Surrogate-model predictions

SiC in P63mc, Zr migration by the interstitial mechanism, 4H, charge +1 by surrogate DFT-HSE06 → migration barrier 2.28 eV
Nb in Im-3m, B migration by the interstitial mechanism, bcc by ML-estimated DFT-r2SCAN → migration barrier 0.96 eV
β-Si3N4, interstitial titanium (Ti_i) diffusion, +4 charge state by ML-predicted DFT-r2SCAN → migration barrier 0.52 eV
zircon-type HfSiO4, interstitial nickel (Ni_i) diffusion, +1 charge state by ML-DFT-r2SCAN → migration barrier 0.45 eV
Cu2O in Pn-3m, F migration by the interstitial mechanism, cuprite, charge +1 by estimated DFT-r2SCAN → migration barrier 0.85 eV
zinc-blende AlAs, V_Al-mediated W_Al diffusion, neutral by ML-DFT-HSE06 → migration barrier 2.24 eV
orthorhombic Si2N2O, interstitial silver (Ag_i) diffusion, +2 charge state by ML-DFT-HSE06 → migration barrier 0.68 eV
zircon-type ZrSiO4, interstitial aluminum (Al_i) diffusion, +1 charge state by ML-estimated DFT-HSE06 → migration barrier 1.31 eV
wurtzite ZnO, interstitial selenium (Se_i) diffusion, neutral by ML-DFT-r2SCAN → migration barrier 0.82 eV
bixbyite In2O3, interstitial tin (Sn_i) diffusion, +2 charge state by ML-predicted DFT-HSE06 → migration barrier 1.33 eV
LaAlO3 in R-3c, Pd migration by the interstitial mechanism, rhombohedral, charge 0 by ML-estimated DFT-r2SCAN → migration barrier 1.16 eV
rhombohedral TaLiO3, V_O-mediated S_O diffusion, +2 charge state by ML-DFT-r2SCAN → migration barrier 2.02 eV
zinc-blende ZnSe, interstitial palladium (Pd_i) diffusion, +1 charge state by ML-DFT-HSE06 → migration barrier 0.27 eV
zinc-blende GaSb, interstitial beryllium (Be_i) diffusion, +2 charge state by surrogate DFT-r2SCAN → migration barrier 0.51 eV
wurtzite AlN, interstitial arsenic (As_i) diffusion, +3 charge state by estimated DFT-r2SCAN → migration barrier 1.64 eV
bulk 2H-WSe2, interstitial strontium (Sr_i) diffusion, +2 charge state by surrogate DFT-r2SCAN → migration barrier 1.6 eV
rock-salt MgO, interstitial boron (B_i) diffusion, +1 charge state by surrogate DFT-HSE06 → migration barrier 2.13 eV
zinc-blende ZnS, interstitial aluminum (Al_i) diffusion, +1 charge state by ML-DFT-HSE06 → migration barrier 1.04 eV
bixbyite Y2O3, interstitial aluminum (Al_i) diffusion, -1 charge state by estimated DFT-r2SCAN → migration barrier 1.31 eV
ZnTe in F-43m, Cd migration by the interstitial mechanism, zinc-blende, charge +2 by ML-DFT-r2SCAN → migration barrier 0.42 eV
rutile SnO2, V_O-mediated Te_O diffusion, +2 charge state by ML-predicted DFT-r2SCAN → migration barrier 2.66 eV
Ga2O3 in C2/m, Pd migration by the interstitial mechanism, β-phase, charge +1 by surrogate DFT-r2SCAN → migration barrier 0.23 eV
zinc-blende InP, interstitial hydrogen (H_i) diffusion, -1 charge state by surrogate DFT-HSE06 → migration barrier 1.13 eV
polar orthorhombic HfO2, V_O-mediated N_O diffusion, -1 charge state by ML-estimated DFT-HSE06 → migration barrier 2.98 eV
Ge in Fd-3m, Y migration by the interstitial mechanism, diamond-cubic, charge +3 by ML-predicted DFT-r2SCAN → migration barrier 1.33 eV
TiO2 in I41/amd, Hf migration by the interstitial mechanism, anatase, charge +2 by ML-DFT-HSE06 → migration barrier 1.82 eV
GeO2 in P42/mnm, Mn migration by the interstitial mechanism, rutile, charge +2 by ML-predicted DFT-r2SCAN → migration barrier 0.44 eV
bcc Ta, V_Ta-mediated Ca_Ta diffusion by ML-DFT-r2SCAN → migration barrier 1.12 eV
tetragonal ZrO2, interstitial nickel (Ni_i) diffusion, +1 charge state by ML-predicted DFT-r2SCAN → migration barrier 1.13 eV
zinc-blende BN, V_B-mediated Y_B diffusion, -3 charge state by ML-estimated DFT-r2SCAN → migration barrier 3.77 eV
Al2O3 in C2/m, Ta migration by the interstitial mechanism, θ-phase, charge +3 by ML-DFT-HSE06 → migration barrier 1.36 eV
wurtzite GaN, interstitial arsenic (As_i) diffusion, +5 charge state by ML-predicted DFT-HSE06 → migration barrier 2.15 eV